Estimated by a model fitted to DFT

We ran ML-r2SCAN+rVV10 on the Al (110)/CaTiO3 (001) interface (remark: this method failed a lab check: work of separation) and found that its work of separation is 1.52 J/m².
We ran ML-r2SCAN+rVV10 on the Hf5Te4 (110)/MnO2 (100) interface (remark: this method failed a lab check: work of separation) and found that its work of separation is 1.88 J/m².
We ran ML-r2SCAN+rVV10 on P-3m1 Ta2C(01-11) on Pm-3m ThTe(110) and found that its work of separation is 2.24 J/m².
We ran ML-r2SCAN+rVV10 on the Os (0001)/RbTbSe2 (10-11) interface (remark: this method failed a lab check: work of separation) and found that its work of separation is 1.09 J/m².
When the ZrB2 (0001)/Li (110) interface is calculated with ML-r2SCAN+rVV10, the work of separation is 3.68 J/m².
When the K2O (111)/AlP (111)B interface is calculated with ML-r2SCAN+rVV10, the work of separation is 0.46 J/m².
We ran ML-r2SCAN+rVV10 on the ThRh3 (100)/cubic SrZrO3 (100) interface (remark: this method failed a lab check: work of separation) and found that its work of separation is 2.16 J/m².
We ran ML-r2SCAN+rVV10 on Ni (001) deposited on ScN (001) (remark: this method failed its lab check) and found that its work of separation is 2.25 J/m².
We ran ML-r2SCAN+rVV10 on Fm-3m SrS(100) on P42/mnm ZnSb2O6(100) and found that its work of separation is 0.72 J/m².
We ran ML-r2SCAN+rVV10 on Pa-3 MgSe2(100) on I4/mmm Ca4P2O(001) and found that its work of separation is 1.67 J/m².
When the TaB2 (0001)/Ti5Al2C3 (0001) interface is calculated with ML-r2SCAN+rVV10, the work of separation is 7.33 J/m².
We ran ML-r2SCAN+rVV10 on the Ti2InN (0001)/CaI2 (0001) interface (remark: this method failed a lab check: work of separation) and found that its work of separation is 0.32 J/m².
When the Nb5Ge3 (110)/CdZnTe2 (100) [zincblende (110)] interface is calculated with ML-r2SCAN+rVV10 (remark: this method failed a lab check: work of separation), the work of separation is 1.88 J/m².
When the FeS2 (100)/Ba3GeO (010) interface is calculated with ML-r2SCAN+rVV10, the work of separation is 1.05 J/m².
When Pnma SrRuO3(010) on Fm-3m LaMg3(110) is calculated with ML-r2SCAN+rVV10, the work of separation is 3.5 J/m².
When the RuB2 (100)/WC (10-10) interface is calculated with ML-r2SCAN+rVV10, the work of separation is 4.15 J/m².
We ran ML-r2SCAN+rVV10 on the MgAu (100)/PdGe (111) interface and found that its work of separation is 2.39 J/m².
We ran ML-r2SCAN+rVV10 on the Ta3AlC2 (0001)/BeO (0001)A interface (remark: this method failed a lab check: work of separation) and found that its work of separation is 3.02 J/m².
We ran ML-r2SCAN+rVV10 on the Pt2Ge (10-11)/hexagonal La (0001) interface and found that its work of separation is 3.92 J/m².
We ran ML-r2SCAN+rVV10 on Cd (0001) deposited on α-silicon nitride-structured Si3N4 (10−10) (remark: this method failed its lab check) and found that its work of separation is 1.13 J/m².
We ran ML-r2SCAN+rVV10 on the Fe (110)/Co2Si (001) interface and found that its work of separation is 4.24 J/m².
We ran ML-r2SCAN+rVV10 on the cubic GeTe (111)/Cu2MgSiS4 (010) interface and found that its work of separation is 0.37 J/m².
We ran ML-r2SCAN+rVV10 on the Ru (10-10)/LiPb (11-20) interface and found that its work of separation is 2.66 J/m².
We ran ML-r2SCAN+rVV10 on the NbRh3 (100)/Nb3Te (100) interface and found that its work of separation is 4.58 J/m².